Machine-learning estimates, not calculations

formula & symmetry & system & functional & remark & result \\
\hline
orthorhombic Si2N2O & - & interstitial Ga atom, q = 0 & ML-predicted r2SCAN & - & migration enthalpy 0.67 eV \\
alpha-SnO & P4/nmm & first-neighbour pair formed by interstitial Mn and the In-on-Sn substitution & ML-HSE06 & - & charge-conserving binding energy for In_Sn(-1) + Mn_i(+2) → In_Sn–Mn_i(+1) 0.73 eV \\
GaAs & - & interstitial Pd atom [0], zinc-blende & estimated r2SCAN & - & migration energy 0.38 eV \\
α-quartz SiO2 & - & nearest-neighbor pair of Mg replacing a Si atom and Cu substituting for Si & ML-predicted HSE06 & shallow levels aren't counted & transition level above valence band (-2/-4) 4.75 eV \\
tungstenite (WS2) & P63/mmc & As replacing a W atom paired with Y replacing a W atom & estimated HSE06 & shallow levels aren't counted & ε(-1/-2) above the valence band maximum 0.69 eV \\
ceria (CeO2) & - & nearest-neighbor pair of a Cu_i interstitial and C at an O site & surrogate HSE06 & shallow levels aren't counted & E_C − ε(+7/+5) 1.79 eV \\
hexagonal La2O3 & - & S_O-Sr_La pair & surrogate HSE06 & - & binding energy of the pair in charge state +5 1.31 eV \\
3C-SiC & - & As interstitial with charge -1 & estimated r2SCAN & - & migration barrier 1.89 eV \\
rhombohedral LaAlO3 & R-3c & substitutional Sn on the Al site next to a single Sb atom replacing La & ML-predicted HSE06 & shallow levels aren't counted & E_C − ε(+3/+1) 2.38 eV \\
β-Ga2O3 & - & Fe substituting for Ga and Mo on the Ga sublattice side by side & surrogate HSE06 & - & binding energy at E_F = the conduction band's bottom 0.05 eV \\
wurtzite BeO & - & 1NN complex of one N atom in place of a host O atom with substitutional Sr on the Be site & ML-HSE06 & - & stabilization energy of the pair in N_O(-1) + Sr_Be(0) → N_O–Sr_Be(-1) -0.1 eV \\
cubic ZnS & - & 1NN complex of the Al_Zn substitutional defect with a single Mn interstitial & ML-HSE06 & shallow levels aren't counted & (+3/+2) level measured from the valence band maximum 0.49 eV \\
Hf0.5Zr0.5O2 in hafnia's polar orthorhombic form, with Hf and Zr in alternate (001) planes & - & Te_int in charge state -2 & ML-predicted r2SCAN & - & hopping barrier for long-range diffusion 1.1 eV \\
bixbyite Y2O3 & - & carbon substituting for oxygen next to silicon substituting for yttrium & surrogate HSE06 & shallow levels aren't counted & ε(+2/+1) above the valence band maximum 3.27 eV \\
WC-type TaN & - & Te substituting N and migrating via a N vacancy & estimated r2SCAN & - & migration enthalpy 5.61 eV \\
MgO & Fm-3m & mobile interstitial Be in charge state 0, rock-salt & ML-HSE06 & - & energy barrier for diffusion (excluding formation) 1.78 eV \\
wurtzite GaN & - & interstitial Cl in the first coordination shell of a single P atom replacing N & estimated HSE06 & - & pair binding energy for a Fermi level at the conduction band's bottom 0.21 eV \\
ZnSe & F-43m & P migration by the vacancy mechanism, zinc-blende, on Zn's site, paired with a vacancy of Zn, charge -2 & ML-r2SCAN & - & kinetic barrier to long-range diffusion 1.87 eV \\
baddeleyite-type HfO2 & - & F atom at an interstitial site beside a Si_O substitution & ML-predicted HSE06 & shallow levels aren't counted & charge transition level (+1/0) below the conduction band minimum 2.42 eV \\
cubic diamond (C) & - & S_C-O_i pair & surrogate HSE06 & - & binding energy (positive if they attract) (S_C(+2) + O_i(0) → S_C–O_i(+2)) 0.27 eV \\
zinc-blende InP & - & nearest-neighbour pair of a single As atom replacing In and the C_P substitutional defect & ML-estimated HSE06 & - & charge-conserving binding energy for As_In(+2) + C_P(-1) → As_In–C_P(+1) 0.93 eV \\
zinc-blende BAs & - & Na at a site normally held by B paired with one F atom in place of a host As atom at nearest-neighbour distance & ML-HSE06 & - & neutral binding energy 3.96 eV \\
silicon & - & interstitial Fe next to interstitial Fe & ML-HSE06 & - & reaction energy gain for Fe_i(+1) + Fe_i(+1) → Fe_i–Fe_i(+2) 0 eV \\
diamond-cubic Ge & Fd-3m & nearest-neighbour pair of Al occupying one Ge site and one Zn atom in place of a host Ge atom & surrogate HSE06 & shallow levels aren't counted & -2/-3 level relative to the VBM 0.52 eV \\